# Surrogate-model predictions for materials that may not exist

Task: estimate the ML-r2SCAN result for InP(110) with a HfNi₂Ga overlayer.
Answer: interfacial energy γ 0.34 J m-2